GeO2–TiO2–SiO2–Nb2O5 glass (54.8 mol% GeO2, 25.4 mol% TiO2, 18.3 mol% SiO2, 1.5 mol% Nb2O5) was studied in ML-r2SCAN+rVV10 (remark: a learned potential made the glass), where its density equals 3.39 g/cm^3.

Within ML-r2SCAN, non-crystalline Zr80P20 (remark: a learned potential made the glass) is found to have a density of 6.27 g/cm^3.

Within ML-r2SCAN+rVV10, Ge3Sb28Se69 glass (at.%) (remark: a learned potential made the glass) is found to have a density of 4.99 g/cm^3.

Sn25Te23S52 glass (at.%) was studied in ML-r2SCAN+rVV10 (remark: a learned potential made the glass), where its density equals 4.33 g/cm^3.

Within ML-r2SCAN+rVV10, Si0.88La0.12O0.78N0.78 glass (remark: a learned potential made the glass) is found to have a density of 3.32 g/cm^3.

Si0.63Y0.31Ba0.06O0.82N0.64 glass was studied in ML-r2SCAN+rVV10 (remark: a learned potential made the glass), where its density equals 3.85 g/cm^3.

Ge16Te7Se77 glass (at.%) was studied in ML-r2SCAN+rVV10 (remark: a learned potential made the glass), where its density equals 4.32 g/cm^3.

Within ML-r2SCAN+rVV10, SiO2–B2O3–Al2O3–MgO glass (80 mol% SiO2, 12.9 mol% B2O3, 4.7 mol% Al2O3, 2.4 mol% MgO) (remark: a learned potential made the glass) is found to have a density of 2.16 g/cm^3.

Zr0.54Si0.46O0.8N0.8 glass was studied in ML-r2SCAN+rVV10 (remark: a learned potential made the glass), where its density equals 4.45 g/cm^3.

Ge15Sb27Te8Se50 glass (at.%) was studied in ML-r2SCAN+rVV10 (remark: a learned potential made the glass), where its density equals 5.03 g/cm^3.

Within ML-r2SCAN+rVV10, amorphous In43Ge35Ga22 oxide (remark: a learned potential made the glass) is found to have a density of 5.69 g/cm^3.

amorphous Ge25Te33Se42 was studied in ML-r2SCAN+rVV10 (remark: a learned potential made the glass), where its density equals 4.73 g/cm^3.

amorphous Ta85Ba10H5 oxynitride with 28% N was studied in ML-r2SCAN+rVV10 (remark: a learned potential made the glass), where its density equals 7.96 g/cm^3.

Within ML-r2SCAN, non-crystalline Fe54Ta35Ni11 (at.%) (remark: a learned potential made the glass) is found to have a density of 12.08 g/cm^3.

Within ML-r2SCAN+rVV10, amorphous B57Si43 oxynitride with 29% N (remark: a learned potential made the glass) is found to have a density of 2.13 g/cm^3.

Ag17Ge48Si13As22 glass (at.%) was studied in ML-r2SCAN+rVV10 (remark: a learned potential made the glass), where its density equals 5.80 g/cm^3.

amorphous Ge54Ag28Ga18 oxide was studied in ML-r2SCAN+rVV10 (remark: a learned potential made the glass), where its density equals 5.21 g/cm^3.

Within ML-r2SCAN+rVV10, Al2O3–Sc2O3–SiO2 glass (52.5 mol% Al2O3, 16.9 mol% Sc2O3, 30.5 mol% SiO2) (remark: a learned potential made the glass) is found to have a density of 3.12 g/cm^3.

Within ML-r2SCAN+rVV10, Hf0.65Lu0.35O1.64N0.12 glass (remark: a learned potential made the glass) is found to have a density of 9.52 g/cm^3.

amorphous P11Se51S38 was studied in ML-r2SCAN+rVV10 (remark: a learned potential made the glass), where its density equals 3.17 g/cm^3.

amorphous Sc79Si21 oxide was studied in ML-r2SCAN+rVV10 (remark: a learned potential made the glass), where its density equals 3.52 g/cm^3.

In69As5S26 glass (at.%) was studied in ML-r2SCAN+rVV10 (remark: a learned potential made the glass), where its density equals 5.81 g/cm^3.

B2O3–SiO2–MgO glass (38.9 mol% B2O3, 36.1 mol% SiO2, 25 mol% MgO) was studied in ML-r2SCAN+rVV10 (remark: a learned potential made the glass), where its density equals 2.17 g/cm^3.

Lu48Ni31Sb7S14 glass (at.%) was studied in ML-r2SCAN+rVV10 (remark: a learned potential made the glass), where its density equals 10.25 g/cm^3.